A fitted model's guesses for real and hypothetical materials

WLaO$_4$Cl (space group Pnma, No. 62) by ML-HSE06 hybrid DFT -> predicted electronic band gap 4.77 eV
Cs$_3$LiAs$_3$Ir$_6$O$_{18}$F$_7$ (space group Imma, No. 74) by ML-HSE06 hybrid DFT -> predicted electronic band gap 1.87 eV
BaSc6FeTe7 (space group P-6m2) by ML-HSE06 hybrid DFT -> predicted electronic band gap 0.00 eV
Sc4PtSnO (space group Cmcm) by ML-HSE06 hybrid DFT -> predicted electronic band gap 0.00 eV